P-3m1 CaZn2P2(0001) on Fd-3m C(111), fit 2; ML-r2SCAN+rVV10 (remark: this method failed a lab check); work of separation 2.78 J/m²
rhombohedral ZnInAsSe (space group R3m, #160), point defect Cr_{In}; an ML model of the study of a defect (r2SCAN+rVV10, against HSE06's band edges) (remark: further charges may be stable); defect's formation energy in mid-gap, under the growth that favours it 1.33 eV
cubic strontium lanthanum oxide SrLa2O4 (space group Fd-3m, #227), point defect F_{O}, in the growth limit that most favours this defect; ML-r2SCAN with HSE06 band edges (remark: further charges may be stable); formation energy with Fermi level in mid gap -1.18 eV
monoclinic Cu2CdGeTe2S2 (space group C2, #5), point defect Vac_{S}⁰, in the sulfur-rich limit; ML-DFT-r2SCAN; formation energy 2.07 eV
Mg2VN3 (space group Cmc21), Li on Mg's site; ML-DD-RSH-CAM (remark: further charges may be stable); transition level above valence band (0/-1) 0.82 eV
orthorhombic magnesium copper oxide Mg16Cu16O29 (space group Pmmm, #47); ML-DFT-r2SCAN; shear modulus 74 GPa
triclinic TlSnHF6(1-11) slab (space group P1, #1), from the bulk band edges; ML-DFT-r2SCAN; ionization potential 8.34 eV
Y2FeMoO6 (space group P21/c); ML-DFT-HSE06; formation energy -2.77 eV/atom
tetragonal BiCuOS (bismuth copper oxysulfide) (space group P4/nmm, #129), point defect Ni_{Cu}; an ML model of the study of a defect (r2SCAN, against HSE06's band edges) (remark: further charges may be stable); defect's formation energy in mid-gap, under the growth that favours it 0.53 eV
Al11In2Ga3As10P6 (space group P-4m2); ML-DFT-r2SCAN; electronic permittivity by r2SCAN 8.7
a-SiBON (24.1 at.% Si, 16.8 at.% B, 30.8 at.% O and 28.4 at.% N); ML-r2SCAN+rVV10 (remark: a learned potential made the glass); formation energy -1.84 eV/atom
P6_3/mmc C (0001) covered by R3m InSe (0001), fit 2; ML-r2SCAN+rVV10 (remark: this method failed a lab check); work of separation 0.27 J/m²